None of the values below was calculated or measured; each is a machine-learned estimate of what the named method would yield. Some random noise has been added.

For ZrO2(-111) (baddeleyite structure) coated with Ru(0001), with Cr at 0.86 monolayer coverage at the boundary (remark: this method failed a lab check: a work of adhesion's change between two substrates), we find the estimated r2SCAN+rVV10 relaxed separation work to be 2.8 J/m².
For corundum-type Al2O3(0001) coated with TiN(001), with 9.2 atoms of O per square nanometre at the boundary (remark: not checked against measurements), we find the estimated r2SCAN work of adhesion (energy per area to part the interface into relaxed surfaces, leaving the impurity where the energy is lower) to be about 1.1 J/m2.
For silicon containing interstitial vanadium attached to a monovacancy with three Ge substituted in its first shell, the capture energy (drop in energy on adding one neutral interstitial to the neutral cluster) expected from estimated HSE06 is 3.31 eV.
Estimated r2SCAN+rVV10 predicts the relaxed adhesion energy (work per area to split the interface, minimized over which surface keeps the impurity) for Ni(111) on ZrO2(100) (polar orthorhombic hafnia structure) with a sheet density of 6.5e14 Ti atoms per cm² between them (remark: this method failed a lab check: a work of adhesion's change between two substrates) to be about 2.8 J/m2.
The table lists the estimated HSE06 attachment energy (one extra neutral interstitial joining a neutral cluster, positive if bound) for one Pd atom in an interstitial position trapped by the vacancy-dopant cluster Sn3V in Si (Fd-3m) as 2.08 eV.
For a system consisting of Sb(0001) deposited over 9.4e14 C atoms per square centimetre on FeSi-type CoSi(001) (remark: this method has passed no lab check, and failed one on pairs that react), the estimated r2SCAN+rVV10 relaxed work of separation (cost per unit area of detaching the film, with the impurity on the more favourable face) is 0.5 J/m2.
Property: sequential binding energy (energy with which the preformed neutral cluster holds one further neutral interstitial); system: an interstitial Al atom added to the dopant-decorated vacancy Si4V in germanium; estimated HSE06 value: 5.4 eV.
Density functional theory with estimated r2SCAN puts the solute segregation energy (energy with the dopant at its preferred interface site less that with it in the semiconductor) for NbB2 on Si(110) with interstitial Au at the interface (remark: an idealized interface) at about -2.55 eV.
Estimated HSE06 puts the neutral binding energy (referenced to the two isolated neutral defects, positive if pairing is favoured) for Si containing substitutional Ru and Nb at a site normally held by Si as nearest neighbours at about 2.3 eV.
The estimated HSE06 value of the pair binding energy (energy of the isolated neutral defects minus that of the neutral pair) for P occupying one Si site as a nearest neighbour of Sb occupying one Ge site in SiGe (F-43m) is 0.6 eV.
